Estimates for ideal, clean interfaces

Compound & Functional & Remark & Work of separation [J/m2] \\
\hline
Fm-3m DyH2(111) on Cmce KO(111) & ML-estimated r²SCAN+rVV10 & this method failed a lab check: work of separation & 0.54 \\
K3AuO(110) (Pm-3m)/Dy2O3(110) (Ia-3) junction & ML-estimated r²SCAN+rVV10 & - & 0.99 \\
P-6m2 WN(10-10) on I4/mmm MoSi2(001) & ML-estimated r²SCAN+rVV10 & - & 1.81 \\
Cu2SnTe3(101) (Imm2)/PtS2(0001) (P-3m1) junction & ML-estimated r²SCAN+rVV10 & this method failed a lab check: work of separation & 0.53 \\
Ba2ZrS4(001) (I4/mmm)/SiO2(100) (I-42d) junction & ML-estimated r²SCAN+rVV10 & - & 1.7 \\
RbTbS2(10-14) (R-3m)/PbI2(0001) (P6_3mc) junction & ML-estimated r²SCAN+rVV10 & - & 0.24 \\
ZnF2(101) (P4_2/mnm)/Te(10-10) (P3_121) junction & ML-estimated r²SCAN+rVV10 & - & 0.3 \\
Pd4S(100) (P-42_1c)/Si(110) (Fd-3m) junction & ML-estimated r²SCAN+rVV10 & this method failed a lab check: work of separation & 3.92 \\
LaNi2(100) (Fd-3m)/WC(10-11) (P-6m2) junction & ML-estimated r²SCAN+rVV10 & - & 3.61 \\
Pd2B(101) (Pnnm)/ZrIr3(110) (Pm-3m) junction & ML-estimated r²SCAN+rVV10 & - & 4.53 \\
Ba2CaWO6(112) (I4/m)/RbHoO2(0001) (R-3m) junction & ML-estimated r²SCAN+rVV10 & - & 0.25 \\
Sb2Te(0001) (P-3m1)/TaO2(100) (P4_2/mnm) junction & ML-estimated r²SCAN+rVV10 & - & 0.26 \\
P-3m1 Sm2O2S(0001) on Cmcm BaZnOS(110) & ML-estimated r²SCAN+rVV10 & - & 1.09 \\
P63/mmc V2GaC(0001) on Cmcm Ta3N5(001) & ML-estimated r²SCAN+rVV10 & this method failed a lab check: work of separation & 4.09 \\
Fe3Si(100) (Fm-3m)/AlInAs2(100) (P-4m2) [zincblende (110)] junction & ML-estimated r²SCAN+rVV10 & this method failed a lab check: work of separation & 2.4 \\
C2/m CoGe(110) on Fm-3m Au(110) & ML-estimated r²SCAN+rVV10 & - & 2.51 \\